formula & space group & system & functional & remark & result \\
\hline
Sb & C2/m & dilute Bi solute & ML-r2SCAN+rVV10 & - & E$_{sol}$ relative to the pure solute element 0.14 eV \\
Zr$_{5}$P$_{2}$Se$_{4}$ & R$\bar{3}$m & - & ML-r2SCAN+rVV10 & - & estimated band gap 0.00 eV \\
non-crystalline Nb$_{0.56}$Al$_{0.3}$Mg$_{0.14}$O$_{1.99}$ & - & - & ML-r2SCAN+rVV10 & a learned potential made the glass & density ρ 4.13 g/cm³ \\
crystalline TaPt on amorphous HfO2 & - & - & ML-r2SCAN meta-GGA & a learned potential made the glass; this method failed a lab check & effective gate work function φ$_{m}$,eff 4.21 eV \\
Al$_{2}$InGaB$_{2}$ & P$\bar{4}$m2 & interchange of one B atom and one Al atom, charge: 0 & ML-r2SCAN meta-GGA & - & ΔE for site exchange of a nearby atom pair 2.51 eV \\
(001)-oriented Pr$_{3}$Pd$_{2}$Ga$_{9}$ surface & Immm & - & ML-r2SCAN meta-GGA & - & work function φ 3.38 eV \\
interface of GaAs$_{0.5}$Sb$_{0.5}$ with In$_{0.6875}$Al$_{0.3125}$As, strained to InP (001) & - & - & ML-HSE06 + SOC & this method failed a lab check & conduction band step from the first layer to the second layer -0.22 eV \\
Ti2ScSi3 & C2/m & - & ML-r2SCAN meta-GGA & - & direction-averaged coefficient of linear thermal expansion (CLTE) at 300 K 8.9 ×10⁻⁶ K⁻¹ \\
SrSn(001)/Cd$_{2}$GeAs$_{4}$(100) interface & - & - & ML-r2SCAN+rVV10 with HSE06 band edges & this method failed a lab check & electron Schottky barrier 0.41 eV \\
Zr$_{5}$Te$_{4}$(100)/AsS$_{2}$(100) interface & - & - & ML-r2SCAN+rVV10 with HSE06 band edges & this method failed a lab check & electron Schottky barrier 0.84 eV \\
(11$\bar{2}$3)-oriented BaV$_{6}$HgGeS$_{31}$ surface & R3m & from the bulk band edges & ML-HSE06 hybrid DFT & - & ionization energy 6.01 eV \\
CaFe$_{3}$Te$_{2}$O$_{12}$ & Pbcn & T = 300 K & ML-r2SCAN+U & - & isotope-pure lattice thermal conductivity (LTC) 4.2 W/(m·K) \\